nickel lanthanum hafnium oxide (NiLa2HfO6) in C2
functional: ML-r²SCAN+U
formation energy: -3.34 eV per atom

magnesium ruthenium oxide (Mg3RuO4) in P2/c, at 300 kelvin
functional: ML-DFT-r2SCAN
isotopically pure lattice thermal conductivity: 14.8 W/m·K

barium magnesium antimonide (BaMgSb) in P4/nmm, (103) slab
functional: ML-DFT-r2SCAN
vacuum work function: 2.66 eV

Ruddlesden-Popper Ba2ZrS4 (100)
functional: ML-DFT-r2SCAN
E_surf: 0.50 J m⁻²

amorphous AsSbTeSe (atomic ratio As:Sb:Te:Se = 14:21:14:51)
functional: ML-r²SCAN+rVV10
remark: a learned potential made the glass
formation energy: -0.07 eV per atom

cadmium iodate (Cd(IO3)2) in P21, (010) slab
functional: ML-DFT-r2SCAN
E_surf: 0.44 J m⁻²

erbium manganese boride (ErMn3B) in P4mm, (110) slab
functional: ML-DFT-r2SCAN
E_surf: 1.81 J m⁻²

MgB7 in Imma
functional: ML-LAK
formation energy: -0.16 eV per atom